Machine-learning estimates, not calculations

We ran ML-predicted DFT-HSE06 on the selenium–strontium complex (Se_O–Sr_Hf) in monoclinic hafnium oxide (remark: shallow levels aren't counted) and found that its transition level (+2/0) above E_v is 1.87 eV.